Calculated results with some random noise added

crystal & space group & system & method & remark & result \\
\hline
sapphire (aluminium oxide) & - & defect pair of the aluminum vacancy and an interstitial hydrogen atom & approximate HSE & v_Al can rearrange into a lower defect & binding energy Eb for (V_Al-H_i)¹⁻ from V_Al²⁻ + H_i¹⁺ (isolated defects minus complex) 2.67 eV \\
monoclinic hafnium dioxide & P21/c & defect pair of yttrium replacing hafnium and yttrium replacing hafnium & approximate HSE & - & binding energy Eb for (Y_Hf-Y_Hf)⁰ from Y_Hf⁰ + Y_Hf⁰ (isolated defects minus complex) 0.5 eV \\